Calculated results with some random noise added

| compound | symmetry | case | theory | remark | result |
|---|---|---|---|---|---|
| 4H-SiC | P63mc | Sc on Si's site next to interstitial F | approximate HSE06 | - | Eb (Sc_Si^{0} + F_i^{+} -> (Sc_Si–F_i)^{+}, positive = bound) 1.44 eV |
| wurtzite ZnO | P63mc | Ga on Zn's site next to Li on Zn's site | approximate HSE06 | Li_Zn probably holds its hole too weakly here | Eb (n-type limit, EF = Ec, positive = bound) 0.31 eV |
| gallium(III) nitride (GaN) | - | Zn–S complex (Zn_Ga–S_N) | approximate HSE06 | - | Eb (neutral defects, positive = bound) 4.31 eV |
| ordered Hf0.5Zr0.5O2 | Pc, #7 | H–La complex (H_i–La_Hf), ordered alloy phase | approximate HSE06 | the host may rearrange around La_Hf–H_i(+2); the host may rearrange around La_Hf(+1) | Eb (La_Hf^{+} + H_i^{+} -> (La_Hf–H_i)^{2+}, positive = bound) -0.16 eV |
| monoclinic hafnium dioxide | - | Y–Nb complex (Y_Hf–Nb_Hf) | approximate HSE06 | - | Eb (Nb_Hf^{+} + Y_Hf^{-} -> (Nb_Hf–Y_Hf)^{0}, positive = bound) 0.42 eV |
| aluminum nitride (AlN) | - | Ge–Be complex (Ge_Al–Be_Al) | approximate HSE06 | - | Eb (EF = Ev + Eg/2, positive = bound) 0.67 eV |
| IGZO (InGaZnO4) | P2/m, #10 | O–Sn complex (O_i–Sn_In), ordered alloy phase | approximate HSE06 | - | Eb (EF = Ev + Eg/2, positive = bound) -0.19 eV |
| silicon (Si) | - | Se–Sb complex (Se_Si–Sb_Si) | approximate HSE06 | - | Eb (n-type limit, EF = Ec, positive = bound) 0.78 eV |